# Output of a DFT surrogate for real and hypothetical materials (not simulated directly)

Task: estimate the ML-r²SCAN+rVV10 with HSE06 band edges result for Ni(111)/single-layer WSSe (S side down) (remark: this method failed a lab check).
Answer: ΦBn 0.69 eV

Q: What does ML-r²SCAN+rVV10 with HSE06 band edges give for VN(100)/single-layer BiOI (remark: this method failed a lab check)?
A: The ΦBn is -0.51 eV.

Q: What does ML-r²SCAN+rVV10 with HSE06 band edges give for IrTe2/single-layer WSSe (S side down) (remark: this method failed a lab check)?
A: The ΦBn is 0.85 eV.

Task: estimate the ML-r²SCAN+rVV10 with HSE06 band edges result for IrO2(110)/single-layer MoSSe (S side down) (remark: this method failed a lab check).
Answer: ΦBn 1.15 eV

Q: What does ML-r²SCAN+rVV10 with HSE06 band edges give for monolayer WSi2N4 on Pb(111) (remark: this method failed a lab check)?
A: The ΦBn is 0.64 eV.

Task: estimate the ML-r²SCAN+rVV10 with HSE06 band edges result for MoSi2(110)/single-layer arsenene (remark: this method failed a lab check).
Answer: ΦBn 0.70 eV

Q: What does ML-r²SCAN+rVV10 with HSE06 band edges give for NiAl(110)/single-layer SnS (remark: this method failed a lab check)?
A: The ΦBn is 0.99 eV.

Task: estimate the ML-r²SCAN+rVV10 with HSE06 band edges result for IrO2(110)/single-layer BiOI (remark: this method failed a lab check).
Answer: ΦBn 0.02 eV

Q: What does ML-r²SCAN+rVV10 with HSE06 band edges give for monolayer Sb2Te3 on WSi2(110) (remark: this method failed a lab check)?
A: The ΦBn is -0.22 eV.

Task: estimate the ML-r²SCAN+rVV10 with HSE06 band edges result for Nb2CS2/single-layer WS2 (remark: this method failed a lab check).
Answer: ΦBn 1.76 eV

Task: estimate the ML-r²SCAN+rVV10 with HSE06 band edges result for monolayer BiOCl on Ti3C2Cl2 (remark: this method failed a lab check).
Answer: ΦBn -0.02 eV

Q: What does ML-r²SCAN+rVV10 with HSE06 band edges give for MoSi2(110)/single-layer PdS2 (remark: this method failed a lab check)?
A: The ΦBn is 0.67 eV.

Q: What does ML-r²SCAN+rVV10 with HSE06 band edges give for Pt3Sn(111)/single-layer ZrSe2 (remark: this method failed a lab check)?
A: The ΦBn is 0.33 eV.

Task: estimate the ML-r²SCAN+rVV10 with HSE06 band edges result for monolayer Bi2Se3 on Cr(110) (remark: this method failed a lab check).
Answer: ΦBn -0.47 eV

Q: What does ML-r²SCAN+rVV10 with HSE06 band edges give for monolayer HfS2 on Ag(111) (remark: this method failed a lab check)?
A: The ΦBn is 0.24 eV.

Q: What does ML-r²SCAN+rVV10 with HSE06 band edges give for monolayer ZrSe2 on Sb(01-12) (remark: this method failed a lab check)?
A: The ΦBn is 0.23 eV.